Machine-learning estimates for real and hypothetical materials:

ML-DFT-HSE06 predicts that Mn on V's site in V2O5 [Cc] (remark: further charges may be stable) has a transition level ε(+/0) measured from the VBM of 1.11 eV.
ML-r2SCAN+rVV10 with HSE06 band edges gives phosphorus substituting for sulfur in Cd4S3Se [R3m] (remark: further charges may be stable) a transition level ε(+/0) measured from the VBM of 0.19 eV.
ML-DFT-HSE06 gives strontium substituting for silver in Ag3CsS2 [C2/m] (remark: further charges may be stable) a transition level ε(+/0) measured from the VBM of 1.21 eV.
ML-r2SCAN with HSE06 band edges gives oxygen substituting for bismuth in BiCsMg [P4/nmm] (remark: further charges may be stable) a transition level ε(+/0) measured from the VBM of 0.73 eV.
ML-DFT-HSE06 gives silicon substituting for aluminum in AlBaNdO4 [P212121] (remark: further charges may be stable; 4f levels left out) a transition level ε(+/0) measured from the VBM of 5.34 eV.
ML-DFT-HSE06 predicts that silicon substituting for cadmium in BeCdS2 [P41212] (remark: further charges may be stable) has a transition level ε(+/0) measured from the VBM of 2.14 eV.
ML-DFT-HSE06 gives a sulfur antisite on the beryllium site in BeMgS3Zn [Pna21] (remark: further charges may be stable) a transition level ε(+/0) measured from the VBM of 1.05 eV.
ML-r2SCAN with HSE06 band edges predicts that the oxygen self-interstitial in Al2O4Sr [Cmcm] (remark: further charges may be stable) has a transition level ε(+/0) measured from the VBM of 0.92 eV.
ML-DFT-HSE06 predicts that silicon substituting for aluminum in AlGa7O12 [P-1] (remark: further charges may be stable) has a transition level ε(+/0) measured from the VBM of 4.40 eV.
ML-DD-RSH-CAM predicts that the fluorine self-interstitial in F10SnTe2 [C2/c] (remark: further charges may be stable) has a transition level ε(+/0) measured from the VBM of 2.81 eV.
ML-DFT-HSE06 gives oxygen substituting for phosphorus in α-CdP2 (remark: further charges may be stable) a transition level ε(+/0) measured from the VBM of 1.06 eV.
ML-DFT-HSE06 predicts that carbon substituting for nitrogen in AlN [F-43m] (remark: further charges may be stable) has a transition level ε(+/0) measured from the VBM of 0.90 eV.